# A fitted model's guesses for materials that may not exist (not simulated directly)

non-crystalline Te₄₆Sb₃₆Se₁₀Nb₈ was studied in ML-r2SCAN+rVV10 (remark: a learned potential made the glass), where its elastic modulus (E) equals 22 GPa.
non-crystalline B₄₆Zn₃₄Cr₂₀ (2.280 g/cc) was studied in ML-r2SCAN+rVV10 (remark: a learned potential made the glass), where its elastic modulus (E) equals 175 GPa.
Within ML-r2SCAN+rVV10, non-crystalline Al₂O₃-In₂O₃-SiO₂ (25.2 mol% In₂O₃ and 13.1 mol% SiO₂, balance Al₂O₃) (remark: a learned potential made the glass) is found to have an elastic modulus (E) of 133 GPa.
amorphous Si70La22Zr8 oxide was studied in ML-r2SCAN+rVV10 (remark: a learned potential made the glass), where its elastic modulus (E) equals 70 GPa.